Estimated by a model fitted to DFT

formula & symmetry & system & method & remark & result \\
\hline
CuAu-type InGaAs2 & - & Cu_Ga-Fe_In complex, an ordered alloy & estimated HSE06 & - & binding energy (Fermi level at mid-gap) 0.14 eV \\
β-Si3N4 & - & nearest-neighbour pair of Si on the N sublattice and the Ga_N substitutional defect & ML-estimated HSE06 & - & binding energy of the pair in charge state -3 0.12 eV \\
wurtzite GaN & - & complex of one Be atom in an interstitial position and the Sn_Ga substitutional defect at nearest-neighbour separation & ML-estimated HSE06 & - & binding energy of the neutral pair 0.06 eV \\
BN & F-43m & complex of Cu substituting for B and a single Be atom replacing B at nearest-neighbour separation & surrogate HSE06 & shallow levels aren't counted & CBM-referenced depth of ε(-1/-2) 3.76 eV \\
InGaZnO4 & P2/m & one Y atom in place of a host Ga atom directly beside the Zn-on-Ga substitution, an ordered alloy & estimated HSE06 & shallow levels aren't counted & position of the 0/-1 level above the VBM 0.7 eV \\
β-Ga2O3 & - & nearest-neighbour configuration of one Lu atom in place of a host Ga atom and C on the Ga sublattice & ML-HSE06 & - & binding energy of the neutral pair 0.41 eV \\
monoclinic HfO2 & P21/c & nearest-neighbour pair of the Mn interstitial and one N atom in place of a host O atom & ML-estimated HSE06 & shallow levels aren't counted & ε(-1/-2) referenced to the valence band edge 4.7 eV \\
hexagonal La2O3 & P-3m1 & F substituting for O paired with Sc on the La site & estimated HSE06 & - & binding energy (positive if they attract) (between neutral defects) 0.33 eV \\
rutile SnO2 & P42/mnm & Sb_Sn-Fe_i pair & surrogate HSE06 & - & equilibrium binding energy at the conduction band's bottom 0.05 eV \\
α-Al2O3 & - & complex of one Fe atom in place of a host Al atom and Na on the Al sublattice at nearest-neighbour separation & estimated HSE06 & - & association energy for Fe_Al(0) + Na_Al(-1) → Fe_Al–Na_Al(-1) 1.02 eV \\
fluorite-type NiSi2 & - & N_Ni with a neighbouring V_Ni & ML-predicted r2SCAN & - & migration barrier 2.78 eV \\
4H-SiC & - & complex of Ge substituting for Si and O occupying one Si site at nearest-neighbour separation & ML-estimated HSE06 & - & binding energy for E_F pinned at the conduction band's bottom 0.26 eV \\
bixbyite Sc2O3 & - & nearest-neighbour pair of Y on the Sc sublattice and the Sc vacancy & ML-estimated HSE06 & - & binding energy, neutral complex from neutral partners 0.32 eV \\
bixbyite Y2O3 & - & P occupying one O site as a nearest neighbour of a vacant Y site & surrogate HSE06 & - & complex binding energy for total charge -3 1.18 eV \\
quartz-type GeO2 & - & C_O-N_i pair & estimated HSE06 & shallow levels aren't counted & 0/-1 transition level relative to the CBM (downward) 1.4 eV \\
HfZrO4 & Pc & strontium substituting for hafnium next to tungsten in place of one hafnium atom, an ordered alloy & estimated HSE06 & - & binding energy for E_F pinned at the conduction band's bottom -0.85 eV \\